Within ML-r2SCAN+rVV10, bilayer TiNbSe$_{4}$ (remark: this method failed a lab check) is found to have a work of separation of 0.356 J/m².
Within ML-r2SCAN+rVV10, bilayer Mn$_{2}$Bi$_{2}$S$_{5}$ (remark: this method failed a lab check) is found to have a work of separation of 0.360 J/m².
bilayer TaBiTe$_{5}$ was studied in ML-r2SCAN+rVV10 (remark: this method failed a lab check), where its work of separation equals 0.335 J/m².
bilayer AcS was studied in ML-r2SCAN+rVV10 (remark: this method failed a lab check), where its work of separation equals 0.357 J/m².
Within ML-r2SCAN+rVV10, bilayer SnGa$_{2}$Se$_{4}$ (remark: this method failed a lab check) is found to have a work of separation of 0.307 J/m².
bilayer SbAsO$_{3}$ was studied in ML-r2SCAN+rVV10 (remark: this method failed a lab check), where its work of separation equals 0.358 J/m².
Within ML-r2SCAN+rVV10, bilayer CuS$_{2}$Cl (remark: this method failed a lab check) is found to have a work of separation of 0.273 J/m².
Within ML-r2SCAN+rVV10, bilayer TaTe$_{4}$Br (remark: this method failed a lab check) is found to have a work of separation of 0.300 J/m².
Within ML-r2SCAN+rVV10, bilayer SbTe3 (remark: this method failed a lab check) is found to have a work of separation of 0.400 J/m².
bilayer InGeTe was studied in ML-r2SCAN+rVV10 (remark: this method failed a lab check), where its work of separation equals 0.253 J/m².
Within ML-r2SCAN+rVV10, bilayer CoPtTe$_{4}$ (remark: this method failed a lab check) is found to have a work of separation of 0.720 J/m².
Within ML-r2SCAN+rVV10, bilayer GeP$_{2}$S$_{6}$ (remark: this method failed a lab check) is found to have a work of separation of 0.259 J/m².
Within ML-r2SCAN+rVV10, bilayer LiNH$_{3}$Br (remark: this method failed a lab check) is found to have a work of separation of 0.303 J/m².
bilayer Bi$_{3}$Te$_{4}$ was studied in ML-r2SCAN+rVV10 (remark: this method failed a lab check), where its work of separation equals 0.332 J/m².
Within ML-r2SCAN+rVV10, bilayer MgTe (remark: this method failed a lab check) is found to have a work of separation of 0.231 J/m².
Within ML-r2SCAN+rVV10, bilayer CoNiTe$_{4}$ (remark: this method failed a lab check) is found to have a work of separation of 0.713 J/m².
bilayer Ta$_{3}$BrSe$_{8}$ was studied in ML-r2SCAN+rVV10 (remark: this method failed a lab check), where its work of separation equals 0.315 J/m².
bilayer MoMnTeO$_{6}$ was studied in ML-r2SCAN+rVV10 (remark: this method failed a lab check), where its work of separation equals 0.541 J/m².
Within ML-r2SCAN+rVV10, bilayer BaCl$_{2}$O$_{4}$ (remark: this method failed a lab check) is found to have a work of separation of 0.316 J/m².
bilayer Ca$_{3}$Ge$_{2}$O$_{5}$(OH)$_{4}$ (space group 185) was studied in ML-r2SCAN+rVV10 (remark: this method failed a lab check), where its work of separation equals 0.396 J/m².
bilayer V$_{2}$AgO$_{4}$ was studied in ML-r2SCAN+rVV10 (remark: this method failed a lab check), where its work of separation equals 0.484 J/m².
bilayer PbCl$_{2}$Te$_{4}$ was studied in ML-r2SCAN+rVV10 (remark: this method failed a lab check), where its work of separation equals 0.313 J/m².
bilayer TaOsSe4 was studied in ML-r2SCAN+rVV10 (remark: this method failed a lab check), where its work of separation equals 0.356 J/m².
bilayer Au$_{2}$Se$_{3}$O$_{10}$ was studied in ML-r2SCAN+rVV10 (remark: this method failed a lab check), where its work of separation equals 0.396 J/m².